Machine-learning estimates, not calculations

formula & theory & remark & work of interfacial separation [J/m^2] \\
\hline
Y$_{2}$BiO$_{2}$(001)/ZnGa$_{2}$O$_{4}$(100) & estimated r²SCAN+rVV10 & this method failed a lab check: work of separation & 3.43 \\
Zr$_{5}$Al$_{3}$C(10$\bar{1}$0)/KErS$_{2}$(10$\bar{1}$4) & estimated r²SCAN+rVV10 & this method failed a lab check: work of separation & 1.06 \\